Surrogate-model predictions

formula, symmetry, system, method, remark, result
wurtzite GaN, -, Be interstitial adjacent to the Co_i defect, estimated HSE06, shallow levels aren't counted, transition level above valence band (+4/+3) 0.65 eV
rock-salt MgO, -, substitutional K on the Mg sublattice next to Li in place of one Mg atom, ML-estimated HSE06, shallow levels aren't counted, location of ε(0/-1) above the valence band edge 1.12 eV
alpha-Al2O3, -, substitutional S on the O site immediately neighbouring substitutional Sc on the Al site, ML-estimated HSE06, shallow levels aren't counted, +1/0 ionization level above the VBM 1.92 eV
β-Ga2O3, -, Mo substituting for Ga and Na substituting for Ga side by side, estimated HSE06, shallow levels aren't counted, +2/+1 charge-state transition energy above the VBM 0.71 eV
hexagonal La2O3, P-3m1, one La atom in place of a host O atom and the In_La substitutional defect side by side, estimated HSE06, shallow levels aren't counted, transition level above valence band (-1/-3) 4.85 eV
c-Si, -, 1NN complex of substitutional Pd on the Si site with one Sb atom in place of a host Si atom, ML-HSE06, shallow levels aren't counted, transition level above valence band (+1/0) 0.52 eV
HfZrO4, Pc, "B-on-Hf substitution next to the Si_Zr substitutional defect, an ordered alloy", ML-predicted HSE06, shallow levels aren't counted, thermodynamic charge transition level (+2/+1) from the valence band 0.76 eV
α-quartz SiO2, -, "extra, interstitial C atom next to a C_i interstitial", surrogate HSE06, shallow levels aren't counted, transition level above valence band (0/-1) 5.76 eV
rutile SnO2, P42/mnm, Al substituting for Sn paired with C replacing an O atom, estimated HSE06, shallow levels aren't counted, thermodynamic charge transition level (+5/+3) from the valence band 1.67 eV
monoclinic HfO2, P21/c, aluminum substituting for hafnium next to an oxygen interstitial, ML-HSE06, shallow levels aren't counted, transition level above valence band (0/-1) 1.48 eV
anatase TiO2, -, substitutional C on the O site immediately neighbouring Mo on the Ti sublattice, ML-HSE06, shallow levels aren't counted, (+2/0) level measured from the valence band maximum 3.06 eV
monoclinic ZrO2, -, vacancy of O next to interstitial Na, surrogate HSE06, shallow levels aren't counted, ε(+1/0) − E_V 4.6 eV